Machine-learning estimates, not calculations

- W2B(001)/LiPb(10-11) interface: ML-estimated r2SCAN+rVV10 work of separation 2.55 J/m²
- Ta2Si(112)/WC(11-20) interface: ML-estimated r2SCAN+rVV10 work of separation 5.56 J/m²
- P6222 NbGe2(10-10) on P63/mcm Hf5Ge3(10-10): ML-estimated r2SCAN+rVV10 work of separation 3.51 J/m²
- VB2(10-12)/RbTbS2(10-14) interface: ML-estimated r2SCAN+rVV10 (remark: this method failed a lab check: work of separation) work of separation 1.52 J/m²
- Im-3m V(110) on Fm-3m NaCl(100): ML-estimated r2SCAN+rVV10 (remark: this method failed a lab check: work of separation) work of separation 0.43 J/m²
- HfN(100)/MoC(10-10) interface: ML-estimated r2SCAN+rVV10 work of separation 3.65 J/m²
- MoB2(01−12) (rhombohedral MoB2 type) with a Pb(001) overlayer: ML-estimated r2SCAN+rVV10 (remark: this method has passed no lab check, and failed one on pairs that react) work of separation 1.9 J/m²
- Ta2N(0001)/hexagonal C(0001) interface: ML-estimated r2SCAN+rVV10 work of separation 1.38 J/m²
- MoP(0001)/V3Ge(111) interface: ML-estimated r2SCAN+rVV10 work of separation 5.51 J/m²
- ZnGeP2(110)/NaMgF3(001) interface: ML-estimated r2SCAN+rVV10 work of separation 0.68 J/m²
- Pm-3m HfIr3(110) on P63/mmc Co(0001): ML-estimated r2SCAN+rVV10 work of separation 4.42 J/m²
- ZrRh3(110)/AlF3(10-14) interface: ML-estimated r2SCAN+rVV10 (remark: this method failed a lab check: work of separation) work of separation 1.02 J/m²
- Sr-terminated SrZrO3(101) (orthorhombic perovskite type) with a Pb(111) overlayer: ML-estimated r2SCAN+rVV10 (remark: this method failed a lab check: a work of adhesion's change between two substrates) work of separation 0.58 J/m²
- KBiS2(11-20)/BaSnF6(01-12) interface: ML-estimated r2SCAN+rVV10 work of separation 0.46 J/m²
- R-3m PdCoO2(01-12) on I4/mcm CoSn2(101): ML-estimated r2SCAN+rVV10 work of separation 1.7 J/m²
- Fm-3m Rh(100) on Fm-3m TmN(100): ML-estimated r2SCAN+rVV10 (remark: this method failed a lab check: work of separation) work of separation 2.77 J/m²
- MnPS3(001)/MgGeP2(100) interface: ML-estimated r2SCAN+rVV10 work of separation 0.23 J/m²
- P-3m1 TiTe2(0001) on P63/mmc BaAgP(0001): ML-estimated r2SCAN+rVV10 (remark: this method failed a lab check: work of separation) work of separation 0.71 J/m²
- cubic HfO2(110)/AgAlSe2(101) interface: ML-estimated r2SCAN+rVV10 work of separation 1.13 J/m²
- Pm-3n Mo3Ge(110) on Pn-3m SiC2N4(110): ML-estimated r2SCAN+rVV10 (remark: this method failed a lab check: work of separation) work of separation 1.34 J/m²
- Sc3InN(110)/WSi2(001) interface: ML-estimated r2SCAN+rVV10 work of separation 2.91 J/m²
- NiSb(10-10)/NaN3(01-12) interface: ML-estimated r2SCAN+rVV10 (remark: this method failed a lab check: work of separation) work of separation 0.24 J/m²
- NiSb2(101)/CdTe(100) interface: ML-estimated r2SCAN+rVV10 (remark: this method failed a lab check: work of separation) work of separation 0.56 J/m²
- HoHg(110)/trigonal SiO2(10-10) interface: ML-estimated r2SCAN+rVV10 (remark: this method failed a lab check: work of separation) work of separation 3.13 J/m²